crystal  theory  remark  Young's modulus (Y) [GPa]
amorphous Lu57Y30Nb8Al5 oxide  ML-r2SCAN+rVV10  a learned potential made the glass  117
melt-quenched amorphous 25.6Al₂O₃–24.8Y₂O₃–49.6SiO₂ (mol%)  ML-r2SCAN+rVV10  a learned potential made the glass  103
melt-quenched amorphous C₂₈N₂₇Si₂₆B₁₉ (ρ = 2.426 g/cm³)  ML-r2SCAN+rVV10  a learned potential made the glass  205
melt-quenched amorphous 46Al₂O₃–39.4SrO–14.6TiO₂ (mol%)  ML-r2SCAN+rVV10  a learned potential made the glass  92
amorphous Si35H34B17N14 at 2.027 g/cm³  ML-r2SCAN+rVV10  a learned potential made the glass  86
melt-quenched amorphous 89.2WO₃–8.2TiO₂–2.6B₂O₃ (mol%)  ML-r2SCAN+rVV10  a learned potential made the glass  40.0
amorphous Sb24Ag68W8  ML-r2SCAN+rVV10  a learned potential made the glass  52.5
melt-quenched amorphous 49.5Ta₂O₅–21.6La₂O₃–19.8SiO₂–9Nb₂O₅ (mol%)  ML-r2SCAN+rVV10  a learned potential made the glass  81
amorphous Si37Se48S15  ML-r2SCAN+rVV10  a learned potential made the glass  15.5
amorphous Si90Mg10 oxide  ML-r2SCAN+rVV10  a learned potential made the glass  71
melt-quenched amorphous 68.4TiO₂–17.1La₂O₃–14.5Nb₂O₅ (mol%)  ML-r2SCAN+rVV10  a learned potential made the glass  98
melt-quenched amorphous Sb₂₇Ag₂₆Te₃₄Se₁₃  ML-r2SCAN+rVV10  a learned potential made the glass  29.6
melt-quenched amorphous 23.4Al₂O₃–34.5ZrO₂–14.5La₂O₃–27.6HfO₂ (mol%)  ML-r2SCAN+rVV10  a learned potential made the glass  123
melt-quenched amorphous As₃₅Se₅₁Te₁₄  ML-r2SCAN+rVV10  a learned potential made the glass  15.6
melt-quenched amorphous 53Sc₂O₃–47Y₂O₃ (mol%)  ML-r2SCAN+rVV10  a learned potential made the glass  125
melt-quenched amorphous 55.1PbO–36.8SiO₂–8.1P₂O₅ (mol%)  ML-r2SCAN+rVV10  a learned potential made the glass  39.1